* V3Ir4Zn (P4/mmm): ML-r²SCAN ΘCW 218 K
* Sr3Pt4Mg4 (#164): ML-r²SCAN predicted SOC-corrected band gap 0.00 eV
* Ga3GeSbAs2 (#44): ML-r2SCAN+rVV10 and r2SCAN piezoelectric voltage constant g33 maximized over crystal orientation 21 mV m/N
* NiVO(AsO4) (Pnma): ML-r2SCAN+U shifted to the HSE06 gap ideal solar conversion efficiency of a 0.5 micron thick PV cell without phonon-assisted absorption 1.9 %
* CuNiGe2O6 (#15), calculated at 300 K: ML-r2SCAN+U frequency at which the normalised accumulated lattice thermal conductivity reaches 50% 63.3 cm⁻¹
* LiNi2GaF8 (#182): ML-r2SCAN+U shifted to the HSE06 gap static electronic birefringence 0.0132
* La2Fe3CoCu11Au6 (Fddd): ML-r²SCAN formation energy per atom including spin-orbit coupling -0.15 eV/atom
* U2Cr2Sn (#127): ML-r²SCAN volume magnetization μ0M 0.197 T
* monoclinic Pt3Si(110) deposited on orthorhombic Ni2Ge(100), fit 3: ML-r2SCAN+rVV10 contact potential difference 0.62 eV
* C8H12N6O6 (P3): ML-r²SCAN r2SCAN gap without SOC 3.45 eV
* Sc3IrSi3 (#62): ML-r²SCAN maximum plasma energy ħω_p 2.22 eV
* SrPbSeBrF (C2/c): ML-optB86b-vdW mean atomic volume 26.8 Å³ per atom